Within ML-r2SCAN+rVV10, As2 Ba1 Ca1 Sr1 (No. 36) is found to have a vibrational free energy at 100 K of 15.5 meV atom⁻¹. Within ML-r2SCAN, O6 P2 Tl1 (No. 15) is found to have a vibrational free energy at 100 K of 86.8 meV atom⁻¹. Within ML-r2SCAN, Ba2 La6 Mg1 O12 (No. 167) is found to have a vibrational free energy at 100 K of 41.5 meV atom⁻¹. Within ML-r2SCAN+U, disilicon trioxide (No. 2) is found to have a vibrational free energy at 100 K of 96.0 meV atom⁻¹. tricalcium diphosphide (No. 12) was studied in ML-r2SCAN, where its vibrational free energy at 100 K equals 32.1 meV atom⁻¹. Ag6 Ba1 Ca2 Mg2 P6 Sr1 (No. 8) was studied in ML-r2SCAN, where its vibrational free energy at 100 K equals 24.3 meV atom⁻¹. Within ML-r2SCAN+rVV10, In2SiPCu2 (P-1) is found to have a vibrational free energy at 100 K of 26.1 meV atom⁻¹. Within ML-r2SCAN+rVV10, Cs2 Nb1 Rb1 Te4 (No. 121) is found to have a vibrational free energy at 100 K of 2.3 meV atom⁻¹.